# A fitted model's guesses for real and hypothetical materials (not calculations)

When HfV5Pd4 (P4/mmm) is calculated with ML-DFT-r2SCAN, the imaginary part of the interband dielectric function at 1.25 eV is 36.5.
We ran ML-DFT-r2SCAN on Ca2IrPd3Sr4 (P-4m2) and found that its imaginary part of the interband dielectric function at 1.25 eV is 23.6.
We ran ML-DFT-r2SCAN on Ba2Pt6SbSn (C2/m) and found that its imaginary part of the interband dielectric function at 1.25 eV is 24.1.
We ran ML-DFT-r2SCAN on Zr7Mo5Ir2Pd2W3 (P-4m2) and found that its imaginary part of the interband dielectric function at 1.25 eV is 43.9.
We ran ML-DFT-r2SCAN on Sc11Rh4Co9 (Cmmm) and found that its imaginary part of the interband dielectric function at 1.25 eV is 24.4.
When La2ScZn6Ni6 (C2/m) is calculated with ML-DFT-r2SCAN, the imaginary part of the interband dielectric function at 1.25 eV is 30.8.
When SrAgCa (P4/nmm) is calculated with ML-DFT-r2SCAN, the imaginary part of the interband dielectric function at 1.25 eV is 19.7.
We ran ML-r2SCAN+rVV10 on U4Ni3Bi8 (P-4m2) and found that its imaginary part of the interband dielectric function at 1.25 eV is 27.0.
When Hf2Ga4As5 (I4/mmm) is calculated with ML-DFT-r2SCAN, the imaginary part of the interband dielectric function at 1.25 eV is 23.3.
We ran ML-DFT-r2SCAN on YHf2Ga9Ni6Ag6 (Pmmm) and found that its imaginary part of the interband dielectric function at 1.25 eV is 27.5.
When Nb4GaSi (P4/mcc) is calculated with ML-DFT-r2SCAN, the imaginary part of the interband dielectric function at 1.25 eV is 31.6.
When Rh3Cu4Zn2 (Cmce) is calculated with ML-DFT-r2SCAN, the imaginary part of the interband dielectric function at 1.25 eV is 36.1.
When Zr2Ni2Ir (C2/c) is calculated with ML-DFT-r2SCAN, the imaginary part of the interband dielectric function at 1.25 eV is 35.2.
We ran ML-DFT-r2SCAN on HfZr8Mo3P9 (C2) and found that its imaginary part of the interband dielectric function at 1.25 eV is 32.2.
We ran ML-r2SCAN+rVV10 on Na3SrNiBi5 (P21/m) and found that its imaginary part of the interband dielectric function at 1.25 eV is 12.3.
We ran ML-r2SCAN+rVV10 on SrLa2AlN (P4/mmm) and found that its imaginary part of the interband dielectric function at 1.25 eV is 18.7.
When Co2Rh3Zn (P4/mmm) is calculated with ML-DFT-r2SCAN, the imaginary part of the interband dielectric function at 1.25 eV is 38.6.
When WMoCuRu (Pmmm) is calculated with ML-DFT-r2SCAN, the imaginary part of the interband dielectric function at 1.25 eV is 46.6.
We ran ML-DFT-r2SCAN on La8CoAlIn2 (Cmmm) and found that its imaginary part of the interband dielectric function at 1.25 eV is 31.6.
We ran ML-DFT-r2SCAN on CuSi (Pnma) and found that its imaginary part of the interband dielectric function at 1.25 eV is 30.3.
We ran ML-DFT-r2SCAN on Tb2PtAl6Zn4 (R-3m) and found that its imaginary part of the interband dielectric function at 1.25 eV is 27.3.
We ran ML-r2SCAN+rVV10 on Nb3Si5As (C2) and found that its imaginary part of the interband dielectric function at 1.25 eV is 15.1.
When ZrAl2 (P63/mmc) is calculated with ML-DFT-r2SCAN, the imaginary part of the interband dielectric function at 1.25 eV is 32.6.
When ZrZn2Sn4PdRh2 (P4mm) is calculated with ML-DFT-r2SCAN, the imaginary part of the interband dielectric function at 1.25 eV is 29.1.